Machine-learning estimates, not calculations

| Crystal | Space group | System | Functional | Result |
|---|---|---|---|---|
| germanium | - | interstitial Ru atoms, q = +3 | estimated HSE06 | migration barrier 1.11 eV |
| BeO | P63mc | migration of interstitial S, wurtzite, charge -2 | surrogate r2SCAN | kinetic barrier to long-range diffusion 2.28 eV |
| SiO2 | P3221 | H migration by the interstitial mechanism, α-quartz, charge +1 | ML-estimated HSE06 | rate-limiting migration barrier 0.49 eV |
| ZnO | - | 0 state of Fe(Zn) diffusing via V(Zn), wurtzite | estimated r2SCAN | activation energy for migration 1.36 eV |
| bulk hexagonal BN | - | +3 state of interstitial La atoms | ML-predicted r2SCAN | hopping barrier for long-range diffusion 0.83 eV |
| SrTiO3 | I4/mcm | F interstitial in the -1 charge state, tetragonal | ML-predicted HSE06 | migration barrier 1.01 eV |
| SiC | P63mc | K on the C site paired with a C vacancy carrying total charge +1, 4H | surrogate r2SCAN | long-range migration barrier 4.71 eV |
| orthorhombic Si2N2O | - | diffusing Sc interstitials in charge state +1 | ML-predicted r2SCAN | migration energy 0.78 eV |
| garnet Y3Al5O12 | - | C interstitial [+4] | surrogate HSE06 | activation energy for migration 1.51 eV |
| ZnS | - | Ti(i)^+4, zinc-blende | estimated HSE06 | migration barrier 2.04 eV |
| WSe2 | P63/mmc | migration of interstitial Ta, bulk 2H, charge +2 | estimated HSE06 | activation energy for migration 1.65 eV |
| GeO2 | - | 0 state of the Fe interstitial, α-quartz | surrogate r2SCAN | kinetic barrier to long-range diffusion 0.47 eV |
| zinc-blende InP | - | interstitial Pt in the +1 charge state | surrogate r2SCAN | hopping barrier for long-range diffusion 0.63 eV |
| AlAs | - | interstitial Sn atom carrying total charge 0, zinc-blende | ML-predicted r2SCAN | activation energy for migration 1.02 eV |
| Si3N4 | - | -1 state of the Ga interstitial, β-phase | surrogate r2SCAN | diffusion barrier 0.21 eV |
| HfO2 | Pca21 | S migration by the interstitial mechanism, polar orthorhombic, charge 0 | surrogate r2SCAN | migration energy 1 eV |
| GaAs | F-43m | vacancy-mediated C diffusion, zinc-blende, on As's site, paired with a vacancy of As, charge +2 | ML-estimated r2SCAN | migration barrier 2.32 eV |
| HfZrO4 | Pc | interstitial Mn atom, q = +2, ordered ferroelectric | estimated HSE06 | long-range migration barrier 2.49 eV |
| rock-salt TaC | - | F_C with a neighbouring V_C | ML-r2SCAN | rate-limiting migration barrier 2.83 eV |
| C | Fd-3m | Nb interstitial in the +1 charge state, diamond-cubic | ML-r2SCAN | energy barrier for diffusion (excluding formation) 3.31 eV |
| CaF2 | Fm-3m | vacancy-mediated Lu diffusion, fluorite-type, on Ca's site, paired with a vacancy of Ca, charge -1 | ML-HSE06 | migration barrier 2.73 eV |
| YOF | - | +1 state of interstitial Na, rhombohedral | ML-estimated HSE06 | kinetic barrier to long-range diffusion 1.88 eV |
| SiGe | - | mobile interstitial Ru, q = +2, ordered zinc-blende | surrogate r2SCAN | migration barrier 1.23 eV |
| ZrO2 | P42/nmc | -1 state of I_O + V_O complex, tetragonal | ML-r2SCAN | diffusion barrier 3.22 eV |
| Al2O3 | C2/m | molybdenum migration by the interstitial mechanism, θ-phase, charge +4 | surrogate r2SCAN | hopping barrier for long-range diffusion 1.6 eV |
| Sc2O3 | Ia-3 | interstitial Ag diffusion, bixbyite, charge +2 | surrogate HSE06 | migration enthalpy 1.67 eV |
| GaSb | F-43m | vacancy-mediated C diffusion, zinc-blende, on Ga's site, paired with a vacancy of Ga, charge -2 | surrogate HSE06 | migration energy 2.35 eV |
| LiTaO3 | - | +2 state of Mn_i, rhombohedral | ML-r2SCAN | migration barrier 1.54 eV |
| cuprite Cu2O | - | diffusing La interstitials, q = +3 | surrogate r2SCAN | diffusion barrier 0.85 eV |
| litharge-type SnO | - | interstitial Co [+1] | surrogate r2SCAN | migration barrier 0.77 eV |
| Ga2O3 | - | interstitial Ag atoms in charge state +2, β-phase | ML-r2SCAN | migration barrier 0.32 eV |
| zinc-blende ZnSe | - | P on Zn moving with a neighbouring V_Zn in the -1 charge state | ML-r2SCAN | long-range migration barrier 2.09 eV |